# Properties predicted by machine learning for real and hypothetical materials (not calculations)

With ML-r²SCAN, we obtain for YSCN (Pnma) a hole mass of 0.94 m_e.